Estimates for ideal, clean interfaces

formula, functional, remark, work of interfacial separation [J/m2]
Pm-3m MgPd (110) on a Pnma Ni3B (010) substrate, estimated r2SCAN+rVV10, -, 3.22
F-43m NiMnSb (100) on a Fm-3m PbS (100) substrate, estimated r2SCAN+rVV10, this method failed a lab check: work of separation, 1.67